Output of a DFT surrogate for possibly hypothetical materials (not simulated directly):

Zn₂EuAs₂ (space group P3̄m1, trigonal)
functional: ML-DFT-r2SCAN
interband imaginary permittivity ε″ at 0.5 eV: 10.1

Cr₁₆Ti₆ErHo (space group P1̄, triclinic)
functional: ML-r²SCAN+U
elastic constant C11: 170 GPa

Zr₄CS₃ (space group P3m1, trigonal)
functional: ML-DFT-r2SCAN
Ranganathan–Ostoja-Starzewski anisotropy index: 0.180

Ta7Mn4Pd3Pt3 (space group R-3m)
functional: ML-DFT-r2SCAN
reflectance at the dip: 52.7 %

BiI₃ (space group P6₃/mmc, hexagonal)
functional: ML-DFT-HSE06
estimated min. direct gap: 2.76 eV

SiBPOx glass (Si:B:P = 57:29:14)
functional: ML-r²SCAN with HSE06's shift
remark: a learned potential made the glass; this method failed a lab check
RI at 633 nm: 1.469

Pd₆Mg₅Sb (space group Immm, orthorhombic)
functional: ML-DFT-r2SCAN
CIELAB lightness L*: 78.9

BiMgCa₂As (space group Cmc2₁, orthorhombic), at 300 K
functional: ML-r²SCAN+rVV10
percentage contribution of four-phonon processes to the scattering of heat-carrying phonons: 7.3

BaMgGaAl2 (space group Imm2)
functional: ML-DFT-r2SCAN
elastic constant C11: 97 GPa

Nd5Zn3 (space group P63/mcm)
functional: ML-DFT-r2SCAN
optical reflectivity R at 450 nm: 55.3 %

Ga₃Li₂Si₂AsO₁₁ (space group P1̄, triclinic)
functional: ML-DFT-r2SCAN
shear wave velocity: 3.64 km s⁻¹

junction between AlₓGa₁₋ₓN (x = 0.3125) and In₀.₁₂₅Al₀.₃₇₅Ga₀.₅N, pseudomorphic on In₀.₁₈₇₅Ga₀.₈₁₂₅N(0001)
functional: ML-HSE06 with spin–orbit coupling
estimated band gap of Al₀.₃₁₂₅Ga₀.₆₈₇₅N: 3.31 eV

AlTi₅Sb₃ (space group Cmcm, orthorhombic)
functional: ML-DFT-r2SCAN
lowest bare plasma energy over all polarisations: 1.78 eV

W₅Li₂S₁₂ (space group I4̄m2, tetragonal)
functional: ML-r²SCAN+rVV10 and r²SCAN
maximum piezoelectric strain constant in shear: 2.70 pC/N

NiV₅Nb₂KO₁₉ (space group Cc, monoclinic)
functional: ML-DFT-r2SCAN
Fröhlich electron-phonon coupling parameter for holes: 5.7

SnSe (space group I4₁md, tetragonal)
functional: ML-DFT-r2SCAN
elastic constant C12: 18 GPa